crystal  symmetry  functional  effective hole mass [m₀]
gallium magnesium titanium oxide Ga₂MgTiO₆  P4₁22  ML-r²SCAN  3.9
Cs2Te4O9  P-4n2  ML-r²SCAN  4.3
C14H11BiN2O11  P-1  ML-r2SCAN+rVV10  8.7
SrTh(GeN₂)₃  R3  ML-r²SCAN  2.74
lanthanum scandium oxide LaScO₃  Imma  ML-r²SCAN  1.70
copper magnesium fluoride CuMg₂F₆  Cmce  ML-r²SCAN  21.3
terbium cadmium sulfide Tb₂CdS₄  Pnma  ML-r2SCAN+rVV10  1.02
H33C23SeN6Cl7O7  P1  ML-r2SCAN+rVV10  12.3
ordered Ba₀.₅Ca₀.₅Zr₀.₂₅Ti₀.₇₅O₃  C2/c  ML-r²SCAN  2.65
KCaNpMn₃Br₁₅  P3̄1c  ML-r2SCAN+rVV10  7.6
bismuth cobalt manganese oxide Bi₂CoMnO₆  C2  ML-r2SCAN+U  1.84
barium cerium vanadium oxide BaCeV₂O₈  I4̄m2  ML-r²SCAN  3.3